compound	space group	system	method	remark	result
cubic K$_{2}$SnCl$_{6}$(100)/tetragonal Ba$_{2}$CaWO$_{6}$(001) interface	-	-	ML-r2SCAN+rVV10 with HSE06 band edges	-	valence band discontinuity ΔE$_{v}$ (positive if higher in K$_{2}$SnCl$_{6}$) -1.10 eV
Co(0001)/Sr-terminated SrZrO$_{3}$(010) (orthorhombic perovskite type)	-	-	ML-r2SCAN+rVV10 with HSE06 band edges	-	electron barrier height 1.76 eV
ordered GaAs$_{0.75}$Sb$_{0.25}$	P$\bar{4}$3m	neutral arsenic vacancy, under arsenic-rich conditions	ML-r2SCAN meta-GGA	-	E$_{form}$ 3.37 eV
ThPtSb	F-43m	C on Sb's site	ML-HSE06 hybrid DFT	further charges may be stable	(-1/0) defect level above the top of the valence band 0.15 eV